Output of a DFT surrogate (not first-principles results).

According to ML-DFT (r2SCAN), orthorhombic MgAu₂(SO₄)₄ (Fdd2) has a Fröhlich polaron constant α of conduction electrons of 8.3.

According to ML-r2SCAN+rVV10, tetragonal Cs₂RbBa₂SrSb₃ (P4mm) has a magnetic moment of 0.000 μ_B/atom.

According to ML-DFT (r2SCAN), tetragonal Cs₄PbSnGe₂ (I-4) has a vibrational contribution to the free energy at 50 K of 10.3 meV atom⁻¹.

At the ML-r2SCAN+rVV10 shifted to the HSE06 gap level, tetragonal TlAlTe₂ (I4/mcm) shows an index of refraction for c-polarized light (589 nm) of 3.94.